- BaSr₂Mg₂F₁₀ (I4/mmm): ML-DFT-r2SCAN Debye temperature 402 K